Values estimated by a neural network

Compound	Symmetry	Functional	Estimated electronic band gap [eV]
Ti4CPS2	Pmm2	ML-r2SCAN meta-GGA	0.00